Estimated by a model fitted to DFT

crystal & symmetry & case & functional & remark & result \\
\hline
tetragonal HfSiO$_{4}$ & I4$_{1}$/amd, no. 141 & complex formed by an antimony-for-silicon substitution and a beryllium-for-silicon substitution & ML-predicted HSE06 & - & E$_{bind}$ (isolated defects minus complex) for (Be$_\text{Si}$-Sb$_\text{Si}$)′ from Be$_\text{Si}$′′ + Sb$_\text{Si}^{•}$ 0.81 eV \\
zircon-type ZrSiO$_{4}$ & - & complex formed by a manganese-for-zirconium substitution and a boron-for-silicon substitution & ML-estimated HSE06 & - & E$_{bind}$ (isolated defects minus complex) for (B$_\text{Si}$-Mn$_\text{Zr}$)$^{×}$ from B$_\text{Si}^{×}$ + Mn$_\text{Zr}^{×}$ 0.84 eV \\
4H-SiC & P6$_{3}$mc, no. 186 & complex formed by a selenium-for-silicon substitution and a beryllium-for-silicon substitution & surrogate HSE06 & - & E$_{bind}$ (isolated defects minus complex) for (Be$_\text{Si}$-Se$_\text{Si}$)′ from Be$_\text{Si}$′′ + Se$_\text{Si}^{•}$ 1.2 eV \\
monoclinic ZrO$_{2}$ & P2$_{1}$/c, no. 14 & complex formed by vanadium in an interstitial position and a zirconium monovacancy & ML-HSE06 & shallow levels aren't counted & (+1/+2) charge transition level above the VBM 0.94 eV \\